Estimated by a model fitted to DFT

Task: estimate the ML-estimated r²SCAN+rVV10 result for P63mc GaN(10-10) on Pnma YAlO3(110).
Answer: interfacial work of separation 2.12 J/m^2

Task: estimate the ML-estimated r²SCAN+rVV10 result for P21212 Pd7Se4(010) on I4/mmm TiGa3(112).
Answer: interfacial work of separation 2.65 J/m^2

Task: estimate the ML-estimated r²SCAN+rVV10 result for cubic Co2FeAl(111) on a rhombohedral Bi2Te3(0001) substrate (remark: this method failed a lab check: work of separation).
Answer: interfacial work of separation 2.03 J/m^2

Q: What does ML-estimated r²SCAN+rVV10 give for hexagonal Co(10-10) on a tetragonal CdAs2(100) substrate (remark: this method failed a lab check: work of separation)?
A: The interfacial work of separation is 1.97 J/m^2.

Q: What does ML-estimated r²SCAN+rVV10 give for hexagonal CuI(0001)B on an orthorhombic PbBr2(001) substrate?
A: The interfacial work of separation is 0.21 J/m^2.

Task: estimate the ML-estimated r²SCAN+rVV10 result for tetragonal K2MgH4(001) on a tetragonal Cu2S(101) substrate.
Answer: interfacial work of separation 0.63 J/m^2

Task: estimate the ML-estimated r²SCAN+rVV10 result for cubic Cu(100) on a cubic SrO(100) substrate (remark: this method failed a lab check: work of separation).
Answer: interfacial work of separation 0.92 J/m^2

Task: estimate the ML-estimated r²SCAN+rVV10 result for hexagonal Sc5Si3(0001) on a cubic CoSi2(111) substrate.
Answer: interfacial work of separation 3.27 J/m^2

Q: What does ML-estimated r²SCAN+rVV10 give for CoAl(110) on YF3(010) (remark: this method failed a lab check: a work of adhesion's change between two substrates)?
A: The interfacial work of separation is 0.31 J/m^2.

Q: What does ML-estimated r²SCAN+rVV10 give for cubic LuMg(110) on a cubic HoHg(111) substrate?
A: The interfacial work of separation is 2.21 J/m^2.

Q: What does ML-estimated r²SCAN+rVV10 give for cubic SrMg(111) on a tetragonal MgSiAs2(100) substrate (remark: this method failed a lab check: work of separation)?
A: The interfacial work of separation is 2.11 J/m^2.

Task: estimate the ML-estimated r²SCAN+rVV10 result for hexagonal Zr2InN(10-10) on a hexagonal Co(0001) substrate.
Answer: interfacial work of separation 2.26 J/m^2

Q: What does ML-estimated r²SCAN+rVV10 give for tetragonal AlInP2(100) [zincblende (110)] on a monoclinic LaVO4(010) substrate?
A: The interfacial work of separation is 0.73 J/m^2.

Task: estimate the ML-estimated r²SCAN+rVV10 result for P-421m BaTe3(001) on I-4 ZnAl2Se4(001).
Answer: interfacial work of separation 0.44 J/m^2

Q: What does ML-estimated r²SCAN+rVV10 give for hexagonal CdBr2(0001) [4H polytype] on a cubic ZnS(111)A substrate?
A: The interfacial work of separation is 0.23 J/m^2.

Q: What does ML-estimated r²SCAN+rVV10 give for cubic LiZnP(110) on a cubic Rb2Se(110) substrate?
A: The interfacial work of separation is 0.58 J/m^2.

Task: estimate the ML-estimated r²SCAN+rVV10 result for hexagonal Tc(10-11) on a cubic YPt3(111) substrate.
Answer: interfacial work of separation 4.42 J/m^2

Q: What does ML-estimated r²SCAN+rVV10 give for monoclinic NbSb2(10-1) on a cubic K(100) substrate?
A: The interfacial work of separation is 1.23 J/m^2.

Q: What does ML-estimated r²SCAN+rVV10 give for Sb(0001) on TiAl-ended Ti3AlC(111) (remark: this method has passed no lab check, and failed one on pairs that react)?
A: The interfacial work of separation is 1.89 J/m^2.

Task: estimate the ML-estimated r²SCAN+rVV10 result for orthorhombic TaNi3(010) on a tetragonal Ni3P(100) substrate.
Answer: interfacial work of separation 4.91 J/m^2

Task: estimate the ML-estimated r²SCAN+rVV10 result for cubic TaC(100) on a monoclinic Ga4GeO8(001) substrate (remark: this method failed a lab check: work of separation).
Answer: interfacial work of separation 1.51 J/m^2

Q: What does ML-estimated r²SCAN+rVV10 give for cubic TmTl(111) on a rhombohedral RbNdSe2(0001) substrate (remark: this method failed a lab check: work of separation)?
A: The interfacial work of separation is 0.48 J/m^2.

Q: What does ML-estimated r²SCAN+rVV10 give for orthorhombic FeP2(101) on a cubic ZnS(110) substrate?
A: The interfacial work of separation is 0.87 J/m^2.

Q: What does ML-estimated r²SCAN+rVV10 give for cubic ScNi2(100) on a cubic MgAg(110) substrate?
A: The interfacial work of separation is 2.68 J/m^2.

Q: What does ML-estimated r²SCAN+rVV10 give for orthorhombic PtSi(101) on a hexagonal Hf3Al3C5(0001) substrate?
A: The interfacial work of separation is 3.25 J/m^2.

Task: estimate the ML-estimated r²SCAN+rVV10 result for hexagonal Hf(10-10) on an orthorhombic Sr2Ge(001) substrate (remark: this method failed a lab check: work of separation).
Answer: interfacial work of separation 1.65 J/m^2

Task: estimate the ML-estimated r²SCAN+rVV10 result for orthorhombic IrSi(101) on a tetragonal CaO2(001) substrate (remark: this method failed a lab check: work of separation).
Answer: interfacial work of separation 3.81 J/m^2

Q: What does ML-estimated r²SCAN+rVV10 give for orthorhombic ZrGeTe4(010) on a rhombohedral RbSmS2(0001) substrate?
A: The interfacial work of separation is 0.31 J/m^2.

Q: What does ML-estimated r²SCAN+rVV10 give for Fm-3m SrS(100) on Fd-3m ZnGa2O4(100)?
A: The interfacial work of separation is 1.22 J/m^2.

Q: What does ML-estimated r²SCAN+rVV10 give for I4/m Zr5Te4(100) on Fm-3m Cu(110)?
A: The interfacial work of separation is 1.15 J/m^2.

Q: What does ML-estimated r²SCAN+rVV10 give for Pd(111) on AlN(11−20) (remark: this method failed its lab check)?
A: The interfacial work of separation is 2.35 J/m^2.

Task: estimate the ML-estimated r²SCAN+rVV10 result for cubic TiC(100) on a tetragonal ZnSnSb2(100) substrate (remark: this method failed a lab check: work of separation).
Answer: interfacial work of separation 0.99 J/m^2